Machine-learning estimates, not calculations

2H-WSe$_2$, defect pair of gallium replacing tungsten and nitrogen in an interstitial position (Ga$_{W}$–N$_{i}$) by ML-predicted HSE06 (remark: shallow levels aren't counted) → charge-state transition level (0/-1) referenced to the VBM 0.34 eV
monoclinic InGaZnO$_4$ (P2/m), defect pair of barium replacing indium and silicon replacing gallium (BaIn–SiGa), an ordered alloy by surrogate HSE06 (remark: shallow levels aren't counted) → charge-state transition level (+2/+1) referenced to the VBM 0.25 eV
monoclinic ZrO$_2$ (P2$_1$/c), defect pair of a missing oxygen atom and sodium in an interstitial position (v$_{O}$–Na$_{i}$) by ML-estimated HSE06 (remark: shallow levels aren't counted) → charge-state transition level (0/-1) referenced to the VBM 5.02 eV
BN (F-43m), Cl on N's site next to Nb on B's site by ML-estimated HSE06 (remark: shallow levels aren't counted) → charge-state transition level (+2/+1) referenced to the VBM 3.51 eV
orthorhombic HfO$_2$ (Pca2$_1$), defect pair of indium replacing hafnium and lutetium replacing hafnium (InHf–LuHf) by ML-HSE06 (remark: shallow levels aren't counted) → charge-state transition level (+1/0) referenced to the VBM 0.44 eV
θ-Al$_2$O$_3$, defect pair of silicon replacing aluminum and silicon replacing oxygen (SiAl–SiO) by surrogate HSE06 (remark: shallow levels aren't counted) → charge-state transition level (+1/0) referenced to the VBM 3.34 eV
C (Fd-3m), Ge on C's site next to Pt on C's site by ML-estimated HSE06 (remark: shallow levels aren't counted) → charge-state transition level (+1/0) referenced to the VBM 1.54 eV
sinoite (Si$_2$N$_2$O), defect pair of calcium replacing silicon and titanium replacing silicon (CaSi–TiSi) by ML-predicted HSE06 (remark: shallow levels aren't counted) → charge-state transition level (-1/-2) referenced to the VBM 2.37 eV
AlN, defect pair of potassium replacing aluminum and yttrium replacing aluminum (KAl–YAl) by ML-HSE06 (remark: shallow levels aren't counted) → charge-state transition level (+2/+1) referenced to the VBM 0.3 eV
GaN, defect pair of manganese replacing gallium and silicon replacing nitrogen (MnGa–SiN) by ML-HSE06 (remark: shallow levels aren't counted) → charge-state transition level (+5/+4) referenced to the VBM 0.04 eV
4H-SiC (P63mc), Ga on C's site next to interstitial Co by ML-HSE06 (remark: shallow levels aren't counted) → charge-state transition level (+1/0) referenced to the VBM 1.31 eV
rhombohedral LaAlO$_3$ (R$\bar{3}$c), defect pair of iron replacing lanthanum and lutetium replacing aluminum (FeLa–LuAl) by estimated HSE06 (remark: shallow levels aren't counted) → charge-state transition level (0/-1) referenced to the VBM 2.63 eV